Neural-network predictions for possibly hypothetical materials (not simulated directly).

We ran ML-HSE06 hybrid DFT on Al₃Dy₂Ga₃O₂₀Sr₈ in R3, rhombohedral and found that its birefringence is 0.011.